{"compound": "Na3MoSe4Cl", "space_group": "P4/nmm", "system": "at 300 K", "method": "ML-r2SCAN", "phonon thermal conductivity of the isotopically pure crystal [W m-1 K-1]": 0.6}
{"compound": "zinc silicon arsenide", "space_group": "I-42d, no. 122", "system": "substitutional boron on the silicon site", "method": "ML-HSE06", "remark": "further charges may be stable", "trap level E_t − E_v (0/−) [eV]": 0.0}
{"compound": "PdAs2 on InGaAs2(001)", "method": "ML-r2SCAN", "interface energy per unit area [J m-2]": 0.9}
{"compound": "Mg-terminated KMgF₃ (001) with an Os (0001) overlayer", "method": "ML-r2SCAN+rVV10 with HSE06 band edges", "electron Schottky barrier [eV]": 5.1}
{"compound": "LiNbN₂", "space_group": "R-3m, no. 166", "system": "(01-15) face", "method": "ML-RPBE", "RPBE ΔE_ads(*O) [eV]": 1.2}
{"compound": "BiAsO₂S", "space_group": "P2₁/c, no. 14", "method": "ML-r2SCAN+U", "hole effective mass [m0]": 1.5}
{"compound": "Ge/SiGe (Ge content 3.125%), coherently strained to (001)-oriented Si₀.₇₅Ge₀.₂₅", "method": "ML-HSE06 + spin-orbit coupling", "remark": "this method failed a lab check", "barrier height for holes going from Ge to Si₀.₉₆₈₇₅Ge₀.₀₃₁₂₅ [eV]": 0.9}
{"compound": "Mo₃Ir/SiO₂ interface", "method": "ML-r2SCAN", "remark": "a learned potential made the glass; this method failed a lab check", "effective metal work function [eV]": 4.2}
{"compound": "Pna2₁ MgGeN₂ (010)/P2₁/c Ca₃WO₆ (010) heterostructure", "method": "ML-r2SCAN+rVV10 with HSE06 band edges", "barrier height for holes going from MgGeN₂ to Ca₃WO₆ [eV]": 1.5}
{"compound": "IrSrF₆", "space_group": "R-3, no. 148", "method": "ML-r2SCAN", "rigidity modulus [GPa]": 11}
{"compound": "CuZr₂Si₂", "space_group": "C2/m, no. 12", "system": "(10-1) face", "method": "ML-r2SCAN", "workfunction [eV]": 3.8}
{"compound": "PbHf₀.₇₅Ge₀.₂₅O₃/LaScO₃, coherently strained to (001)-oriented KTaO₃", "method": "an ML model of a dielectric-dependent hybrid + spin-orbit coupling", "remark": "this method failed a lab check", "barrier height for holes going from PbHf₀.₇₅Ge₀.₂₅O₃ to LaScO₃ [eV]": 0.7}
{"compound": "V3Au2N2", "space_group": "R-3m", "method": "ML-r2SCAN", "rigidity modulus [GPa]": 81}
{"compound": "Ga₅Ca₆As₉", "space_group": "Pnnm, no. 58", "method": "ML-r2SCAN", "rigidity modulus [GPa]": 36}
{"compound": "amorphous SiO₂/HfO₂ with a dipole layer of Yb oxide", "method": "ML-r2SCAN", "remark": "a learned potential made the glass; this method failed a lab check; the HfO2 is largely crystalline", "threshold voltage shift [V]": -0.25}
{"compound": "Sn₂AuTe₄", "space_group": "R-3m, no. 166", "method": "ML-HSE06", "predicted electronic band gap [eV]": 0.0}